Estimated by a model fitted to DFT

We ran estimated HSE06 on substitutional Hf on the Ga site and a single O interstitial side by side in InGaZnO4 (P2/m) (an ordered alloy) and found that its binding energy (positive if they attract) (Fermi level at mid-gap) is 0.31 eV. We ran surrogate HSE06 on substitutional K on the Al sublattice next to a vacancy on the Al site in zinc-blende AlAs (F-43m) (remark: shallow levels aren't counted) and found that its transition level above valence band (0/-1) is 0.76 eV. We ran estimated HSE06 on the nearest-neighbour pair of Sb on the Si sublattice and one Cu atom in an interstitial position in diamond cubic Si and found that its binding energy with the Fermi level at mid-gap is -0.4 eV. We ran ML-estimated HSE06 on Li on Al's site next to interstitial N in wurtzite AlN and found that its stabilization energy of the pair in Li_Al(-1) + N_i(+1) → Li_Al–N_i(0) is 2.55 eV.